Estimates for ideal, clean interfaces

Calculations on a Nb(110)/Ba3P2O8(01-15) stack with ML-predicted r2SCAN+rVV10 (remark: this method failed a lab check: work of separation) yield a separation work of 1.17 J/m^2.